InAs–AlxGa1−xAs (x = 0.75) heterointerface on a (110) GaAs substrate by ML-HSE06 with spin–orbit coupling (remark: this method failed a lab check) → conduction-band edge of the second layer above that of the first layer 0.85 eV
AlxGa1−xSb (x = 0.3125)–In0.25Al0.75As0.1875Sb0.8125 heterointerface on a (001) AlSb substrate by ML-HSE06 with spin–orbit coupling (remark: this method failed a lab check) → conduction-band edge of the second layer above that of the first layer 0.26 eV
Al0.625Ga0.375As0.6875P0.3125–Zn0.0625Cd0.9375S0.625Se0.375 heterointerface on a (001) InP substrate by ML-HSE06 with spin–orbit coupling (remark: this method failed a lab check) → conduction-band edge of the second layer above that of the first layer -0.66 eV
GaAs1−xPx (x = 0.125)–Ge heterointerface on a (001) GaAs0.875P0.125 substrate by ML-HSE06 with spin–orbit coupling (remark: this method failed a lab check) → conduction-band edge of the second layer above that of the first layer -0.06 eV
In0.4375Ga0.5625As0.1875P0.8125–ZnSe1−xTex (x = 0.0625) heterointerface on a (110) Ge substrate by ML-HSE06 with spin–orbit coupling (remark: this method failed a lab check) → conduction-band edge of the second layer above that of the first layer 0.01 eV
AlAs1−xSbx (x = 0.1875)–ZnxMg1−xSe (x = 0.9375) heterointerface on a (001) GaAs substrate by ML-HSE06 with spin–orbit coupling (remark: this method failed a lab check) → conduction-band edge of the second layer above that of the first layer -0.08 eV
In0.125Ga0.875As0.4375P0.5625/AlAs0.125P0.875 on In0.125Al0.25Ga0.625As(110) by ML-HSE06 with spin–orbit coupling (remark: this method failed a lab check) → conduction-band edge of the second layer above that of the first layer -0.13 eV
AlAs1−xSbx (x = 0.75)–In0.5Ga0.5As0.5Sb0.5 heterointerface on a (001) InAs substrate by ML-HSE06 with spin–orbit coupling (remark: this method failed a lab check) → conduction-band edge of the second layer above that of the first layer -0.82 eV
InxAl1−xP (x = 0.3125)–InxGa1−xP (x = 0.3125) heterointerface on a (001) GaAs substrate by ML-HSE06 with spin–orbit coupling (remark: this method failed a lab check) → conduction-band edge of the second layer above that of the first layer 0.24 eV
In0.5625Ga0.4375As0.875P0.125–GaAs1−xSbx (x = 0.75) heterointerface on a (001) InP substrate by ML-HSE06 with spin–orbit coupling (remark: this method failed a lab check) → conduction-band edge of the second layer above that of the first layer 0.59 eV
AlSb–AlAs1−xSbx (x = 0.5) heterointerface on a (001) In0.25Ga0.75As substrate by ML-HSE06 with spin–orbit coupling (remark: this method failed a lab check) → conduction-band edge of the second layer above that of the first layer 0.07 eV
In0.25Al0.75As/Zn0.8125Cd0.1875S0.75Te0.25 on InP(001) by ML-HSE06 with spin–orbit coupling (remark: this method failed a lab check) → conduction-band edge of the second layer above that of the first layer -0.36 eV
Si1−xGex (x = 0.59375)–Ge1−xSnx (x = 0.125) heterointerface on a (001) Si0.25Ge0.75 substrate by ML-HSE06 with spin–orbit coupling (remark: this method failed a lab check) → conduction-band edge of the second layer above that of the first layer 0.10 eV
In0.625Al0.0625Ga0.3125As–MgSe heterointerface on a (001) InP substrate by ML-HSE06 with spin–orbit coupling (remark: this method failed a lab check) → conduction-band edge of the second layer above that of the first layer 1.03 eV
In0.4375Ga0.5625As0.75Sb0.25–InP heterointerface on a (001) GaAs substrate by ML-HSE06 with spin–orbit coupling (remark: this method failed a lab check) → conduction-band edge of the second layer above that of the first layer 0.10 eV
In0.0625Ga0.9375As0.4375P0.5625–In0.125Al0.625Ga0.25As0.375Sb0.625 heterointerface on a (001) In0.25Al0.75As substrate by ML-HSE06 with spin–orbit coupling (remark: this method failed a lab check) → conduction-band edge of the second layer above that of the first layer 0.29 eV